Estimates from a network trained on simulations for materials that may not exist:

## orthorhombic Sr2Pd5Ca4 (Fmmm, no. 69)
ML-r2SCAN results
plasma frequency: 2.86 eV

## Sb(0001) on LiNbO3(11−20) (lithium niobate structure)
ML-r2SCAN+rVV10 with HSE06 band edges results
electron barrier: 1.10 eV

## YNb3Se6 (P6322), Se migration by the vacancy mechanism, charge: -2, path: the easiest
ML-HSE06 on a learned potential's paths results
migration barrier: 1.74 eV

## orthorhombic TlCoUTe3 (Cmcm, no. 63)
ML-HSE06 results
estimated band gap: 0.84 eV

## amorphous Ni78Pt22
ML-r2SCAN results
remark: a learned potential made the glass
formation energy: 0.08 eV/atom

## monoclinic La4GeAs2Se (C2/c, no. 15)
ML-GW (G0W0 from HSE06) results
estimated band gap: 0.26 eV

## monoclinic Tm2GeTe4(110) surface (P2, no. 3), from the bulk band edges
ML-HSE06 results
remark: 4f levels left out
ionization energy: 5.35 eV

## tetragonal AgAlSe2 (I-42d, no. 122), diffusion of interstitial Ag, ion charge: 1, path: the easiest
ML-HSE06 on a learned potential's paths results
migration barrier: 0.05 eV

## TiMn4CuO10 (Cmmm), Mn and Cu on each other's sites, charge: 0
ML-r2SCAN results
energy to exchange two nearby atoms: 0.41 eV

## Sc28Si17Se43Te12 glass
ML-r2SCAN+rVV10 results
remark: a learned potential made the glass
formation energy: -0.96 eV/atom

## amorphous Si53La22Ba16Y9 oxide
ML-r2SCAN results
remark: a learned potential made the glass
static dielectric constant: 11.3

## TiGe53 (F-43m), Ge migration by the vacancy mechanism, path: the easiest
ML-r2SCAN on a learned potential's paths results
migration barrier: 0.58 eV

## tetragonal NiSc2 (I4/mmm, no. 139)
ML-PBEsol results
phonon-limited resistivity at 300 K: 37.0 μΩ cm

## Er2Pt–GaAs(100) interface
ML-r2SCAN with HSE06 band edges results
remark: this method failed a lab check; 4f levels left out
electron barrier: 0.24 eV

## non-crystalline Fe56W23B21
ML-r2SCAN results
remark: a learned potential made the glass
formation energy: 0.14 eV/atom

## Sr3Nb14CoO21 (P-62m)
ML-r2SCAN results
phonon-limited resistivity at 300 K: 109 μΩ cm

## SiO2(0001) (quartz type)/CuPd(110) interface
ML-r2SCAN+rVV10 with HSE06 band edges results
electron barrier: 2.61 eV

## tetragonal Sc4Pt5Al (P4/mmm, no. 123)
ML-r2SCAN results
plasma frequency: 6.01 eV

## P-1 CaGe2O5(100) on Pnma SrSnO3(010), fit 2
ML-r2SCAN+rVV10 with HSE06 band edges results
valence offset (film less substrate): -0.50 eV

## monoclinic C7H15F6Fr2O2V (P21, no. 4)
ML-r2SCAN+rVV10 results
mean electron mass: 43 m_e

## β-AlGaO3/β-Al0.75Ga1.25O3 on β-Al0.5In0.5GaO3(010)
an ML model of a dielectric-dependent hybrid+SOC results
remark: this method failed a lab check
hole barrier from the first layer into the second: -0.03 eV

## Mn2HfSe4 (C2/c)
ML-r2SCAN+rVV10 results
shear modulus: 26.7 GPa

## trigonal Li3YAc2Se6 (P-3m1, no. 164), neutral vacant Se site, Se-rich chemical potentials
ML-r2SCAN+rVV10 results
defect formation energy: 4.74 eV

## tetragonal YCu4Sn2 (I4/mcm, no. 140)
ML-r2SCAN results
energy of formation: -0.25 eV/atom

## orthorhombic Zn2Cr4Ge5O9 (Pmmm, no. 47), O vacancy migration, path: the easiest
ML-r2SCAN on a learned potential's paths results
migration barrier: 1.00 eV

## Pnma NiSi(001) on Fm-3m GeTe(110), fit 4
ML-r2SCAN+rVV10 with HSE06 band edges results
remark: this method failed a lab check
electron barrier: 0.35 eV

## orthorhombic GdPd2Ga(001) surface (Pnma, no. 62)
ML-r2SCAN results
work function: 3.68 eV

## film of fcc Au(111) on tetragonal SnO2(100)
ML-r2SCAN+rVV10 results
remark: this method failed a lab check
work of separation: 0.74 J/m²

## InAlAs (68.75% In)/AlAs heterojunction (substrate: GaSb(110))
ML-HSE06+SOC results
remark: this method failed a lab check
hole barrier from the first layer into the second: 0.15 eV

## orthorhombic CaAg2SiS4 (I222, no. 23), S antisite on the Ca site
ML-HSE06 results
remark: further charges may be stable
transition level above valence band (0/-1): 0.16 eV

## Cmcm DyCl3(010) on Pnma PtGe(001)
ML-r2SCAN+rVV10 results
remark: this method failed a lab check
work of separation: 0.27 J/m²

## Rb2AtI (P21/m), neutral I vacancy, I-rich
ML-r2SCAN+rVV10 results
defect formation energy: 3.82 eV